According to ML-r²SCAN, the a-SiO2/a-HfO2 interface with Al–Gd oxide interlayer (cation ratio 50:50, total cation dose 10.9×10¹⁴ cm⁻²) (remark: a learned potential made the glass; this method failed a lab check; the HfO2 is largely crystalline) has a threshold shift of -0.207 V.